Estimated by a model fitted to DFT

- HfO2 in Pca21, O on Hf's site next to interstitial O: estimated HSE06 association energy for O_Hf(+1) + O_i(0) → O_Hf–O_i(+1) 1.17 eV
- 4H-SiC in P63mc, interstitial Li beside Cl on the C site: ML-HSE06 (remark: shallow levels aren't counted) transition level above valence band (+2/+1) 2.3 eV
- wurtzite AlN, first-neighbour pair formed by a vacancy on the N sublattice and the C interstitial: ML-HSE06 binding energy (positive if they attract) (v_N(+1) + C_i(+1) → v_N–C_i(+2)) 1.69 eV
- α-Al2O3, nearest-neighbor pair of interstitial Na and Mo substituting for Al: ML-HSE06 binding energy (positive if they attract) (Mo_Al(0) + Na_i(+1) → Mo_Al–Na_i(+1)) 0.22 eV
- β-Ga2O3, interstitial Ga with an extra N atom between lattice sites as its nearest neighbour: ML-predicted HSE06 binding energy with the Fermi level at mid-gap 1.42 eV
- α-quartz SiO2, 1NN complex of one H atom in an interstitial position with the Cu_i defect: surrogate HSE06 (remark: shallow levels aren't counted) ε(+2/0) above the valence band maximum 3.42 eV
- GaAs in F-43m, vacancy-mediated O_As (V_As partner) with charge 0, zinc-blende: surrogate HSE06 energy barrier for diffusion (excluding formation) 2.56 eV
- monoclinic ZrO2, W on Zr's site next to interstitial Cu: surrogate HSE06 energy gain upon W_Zr(+2) + Cu_i(+2) → W_Zr–Cu_i(+4) -0.53 eV
- wurtzite GaN, Li-on-Ga substitution directly beside a vacancy on the Ga sublattice: estimated HSE06 (remark: shallow levels aren't counted) -3/-4 ionization level above the VBM 2.61 eV
- tetragonal GeO2, complex of the Fe-on-Ge substitution and one In atom in place of a host Ge atom at nearest-neighbour separation: ML-HSE06 (remark: shallow levels aren't counted) CBM-referenced depth of ε(0/-1) 2.58 eV
- hafnon, HfSiO4, interstitial Ta atoms, q = +3: estimated HSE06 migration barrier 0.67 eV
- C in Fd-3m, interstitial Co complexed with interstitial vanadium: ML-estimated HSE (remark: shallow levels aren't counted) transition level above valence band (+2/+1) 1.89 eV
- HfZrO4 in Pc, complex of boron in place of one hafnium atom and carbon on the zirconium site, an ordered alloy: ML-HSE06 (remark: shallow levels aren't counted) ε(+3/+2) referenced to the valence band edge 0.85 eV
- ZnO, diffusing F interstitials carrying total charge +1, wurtzite: ML-estimated HSE06 hopping barrier for long-range diffusion 1.82 eV